{"compound": "cubic Y₂InMn", "space_group": "Fm3̄m", "system": "(331) facet", "method": "ML-DFT (r2SCAN)", "vacuum work function [eV]": 3.4}
{"compound": "AgAu4In", "space_group": "C2/m", "system": "(110) surface", "method": "ML-DFT (r2SCAN)", "vacuum work function [eV]": 4.6}
{"compound": "orthorhombic RuZn₂Al", "space_group": "Immm", "system": "(110) facet", "method": "ML-DFT (r2SCAN)", "vacuum work function [eV]": 4.6}
{"compound": "orthorhombic Ti₃Pd₃In", "space_group": "Ama2", "system": "(100) facet", "method": "ML-DFT (r2SCAN)", "vacuum work function [eV]": 4.2}